Estimates, from a fitted model

The room-temperature ML-estimated band gap energy of Cd₀.₈₇Ni₀.₁₃S is 2.00 electron volts.

The room-temperature ML-estimated high-frequency dielectric constant of Sr₂Fe₁₂Cu₂O₂₂ (space group R3̄m) is 5.8.

The room-temperature ML-estimated Debye characteristic temperature of Si₂Ru₃Pd is 390 K.

The room-temperature ML-estimated linear thermal expansion coefficient of Hg0.5Cu1.5N0.636C0.204 is 16.8 10⁻⁶/K.

The room-temperature ML-estimated band gap energy of GeTe₀.₉₉Se₀.₀₁ is 0.63 electron volts.

The room-temperature ML-estimated tensile modulus of W₁.₅₉Ti₆.₄₁O₀.₀₂ is 101 GPa.

The room-temperature ML-estimated elastic stiffness c_11 of V₀.₅₉Ti₀.₄₁ [Im3̄m] is 151 GPa.

The room-temperature ML-estimated band gap energy of NaBSnS₄ is 2.75 electron volts.

The room-temperature ML-estimated refractive index n of SrFe₂P₂Rh₂O₁₂ is 2.29.

The room-temperature ML-estimated band gap energy of CsCuGeO₃ is 3.21 electron volts.

The room-temperature ML-estimated band gap energy of Ge0.001P0.999 is 0.72 electron volts.

The room-temperature ML-estimated Debye characteristic temperature of Nb₂IrSe₅ (space group Cmcm) is 220 K.